Values estimated by a neural network for possibly hypothetical materials

At the ML-r2SCAN meta-GGA level, Mg4NaBi3 (P4/mmm) shows a modulus of rigidity of 14.6 GPa.